BaSnS3 (C2/m), (001) surface
functional: ML-r²SCAN+rVV10
ionisation energy: 5.22 eV

Ni in the Au matrix (T = 400 K)
functional: ML-r²SCAN
grain-boundary segregation free energy ΔG_seg: -0.14 eV

Pnma Ni2Ge(001) on Fm-3m CdO(100)
functional: ML-r²SCAN+rVV10 with HSE06 band edges
remark: this method failed a lab check
barrier height Φ_Bn: -0.92 eV

a-(La2O3)0.325(HfO2)0.371(BaO)0.305
functional: ML-r²SCAN+rVV10
remark: a learned potential made the glass
formation energy: -3.60 eV per atom